Surrogate-model predictions

## monoclinic ZrO2, complex formed by fluorine in an interstitial position and sodium in an interstitial position (F(i)–Na(i))
surrogate HSE06 results
E_b for F(i)⁰ + Na(i)⁺¹ → (F(i)-Na(i))⁺¹ (> 0 is attractive): 0.45 eV

## monoclinic HfO2, complex formed by a substitutional yttrium impurity at the hafnium site and a vacant hafnium site (Y(Hf)–Va(Hf))
estimated HSE06 results
E_b for Y(Hf)⁻¹ + Va(Hf)⁻² → (Y(Hf)-Va(Hf))⁻³ (> 0 is attractive): 0.09 eV

## 4H-SiC (space group P6_3mc, hexagonal), complex formed by a substitutional chlorine impurity at the carbon site and a substitutional ruthenium impurity at the silicon site (Cl(C)–Ru(Si))
ML-predicted HSE06 results
remark: shallow levels aren't counted
transition level ε(+1/+2) measured from the VBM: 1.71 eV

## AlN, complex formed by a substitutional potassium impurity at the aluminum site and a substitutional zinc impurity at the aluminum site (K(Al)–Zn(Al))
ML-predicted HSE06 results
E_b for K(Al)⁺¹ + Zn(Al)⁰ → (K(Al)-Zn(Al))⁺¹ (> 0 is attractive): 0.83 eV